ZrGa2 on c-BN(001) was studied in ML-r2SCAN, where its interface energy per unit area equals 3.58 J m-2. Within ML-r2SCAN, ZrVSi on ZnO(000-1) is found to have an interface energy per unit area of -2.84 J m-2. Within ML-r2SCAN, the V3Pt/AlN(000-1) interface is found to have an interface energy per unit area of 2.45 J m-2. Within ML-r2SCAN, Sc3RuC4 on α-Ga2O3(0001) is found to have an interface energy per unit area of -4.02 J m-2. the HfB2/F-terminated diamond(111) interface was studied in ML-r2SCAN, where its interface energy per unit area equals -3.57 J m-2. the YZn12/ZnO(10-10) interface was studied in ML-r2SCAN, where its interface energy per unit area equals 0.28 J m-2. the TaPd2/c-BN(110) interface was studied in ML-r2SCAN, where its interface energy per unit area equals 3.80 J m-2. TiSi on O-terminated diamond(111) was studied in ML-r2SCAN, where its interface energy per unit area equals -5.18 J m-2. Within ML-r2SCAN, Hf5Ga3 on InGaAs2(001) is found to have an interface energy per unit area of -0.11 J m-2. the Zr3Si2/diamond(111) interface was studied in ML-r2SCAN, where its interface energy per unit area equals 3.18 J m-2. the CoSi2/β-Ga2O3(-201) interface was studied in ML-r2SCAN, where its interface energy per unit area equals -0.14 J m-2. the V/AlGaN2(0001) interface was studied in ML-r2SCAN, where its interface energy per unit area equals -0.76 J m-2. Within ML-r2SCAN, the Ni3Ge/CdZnTe2(001) interface is found to have an interface energy per unit area of 1.18 J m-2. NbSi2 on BeTe(110) was studied in ML-r2SCAN, where its interface energy per unit area equals 1.57 J m-2. ScIr on InGaP2(001) was studied in ML-r2SCAN, where its interface energy per unit area equals 0.27 J m-2. the CaAl2/ZnS(001) interface was studied in ML-r2SCAN, where its interface energy per unit area equals -0.87 J m-2. Within ML-r2SCAN, the Sc2Pt/AlGaN2(0001) interface is found to have an interface energy per unit area of -0.70 J m-2. the V2Ga5/GaP(001) interface was studied in ML-r2SCAN, where its interface energy per unit area equals 1.06 J m-2. Within ML-r2SCAN, the CuGa2/4H-SiC(0001) interface is found to have an interface energy per unit area of 1.38 J m-2. the CoAl/3C-SiC(001) interface was studied in ML-r2SCAN, where its interface energy per unit area equals 2.14 J m-2. the NiSi/Ge(110) interface was studied in ML-r2SCAN, where its interface energy per unit area equals 1.16 J m-2. Within ML-r2SCAN, RuSb on AlP(001) is found to have an interface energy per unit area of 0.88 J m-2. Within ML-r2SCAN, the NbCrN/InAlP2(110) interface is found to have an interface energy per unit area of 0.50 J m-2. the Sn/ZnSe(001) interface was studied in ML-r2SCAN, where its interface energy per unit area equals 0.40 J m-2.